Surrogate-model predictions

Formula  Symmetry  System  Theory  Remark  Result
monoclinic HfO2  -  Al-on-Hf substitution adjacent to a Hf vacancy (AlHf–VHf)  ML-predicted HSE06  shallow levels aren't counted  transition level above valence band (0/-1) 1.23 eV
monoclinic O2Zr  P2_1/c, monoclinic  Re-on-Zr substitution adjacent to an O vacancy (ReZr–VO)  estimated HSE06  shallow levels aren't counted  transition level above valence band (+5/+4) 1.71 eV
rutile SnO2  P42/mnm  Si on Sn's site next to Si on Sn's site  surrogate HSE06  shallow levels aren't counted  transition level above valence band (+1/0) 0.91 eV
wurtzite GaN  P63mc  F on N's site next to W on Ga's site  ML-estimated HSE06  shallow levels aren't counted  transition level above valence band (+3/+2) 1.57 eV
alpha-quartz O2Si  -  Cu in an interstitial position adjacent to Li in an interstitial position (Cu_i–Li_i)  ML-HSE06  shallow levels aren't counted  transition level above valence band (+3/+2) 0.89 eV
4H-CSi  -  Mg-on-C substitution adjacent to a Ti-on-Si substitution (MgC–TiSi)  ML-predicted HSE06  shallow levels aren't counted  transition level above valence band (-1/-2) 2.17 eV
wurtzite AlN  P63mc  As on N's site next to Lu on Al's site  estimated HSE06  shallow levels aren't counted  transition level above valence band (+2/+1) 0.98 eV